# Surrogate-model predictions

Formula  Space group  Theory  Estimated band gap [eV]
SrMgTi4N2O7  R-3c  ML-DFT-HSE06  3.04
InSi2SnAuSe8  C2/c  ML-GW (G0W0@HSE06)  1.97